Approximate values from a learned model for materials that may not exist (not calculations):

ML-r2SCAN+rVV10 run on Cu3Au(111)/PbWO4(101) (remark: this method failed a lab check) finished: work of separation W_sep = 0.58 J/m²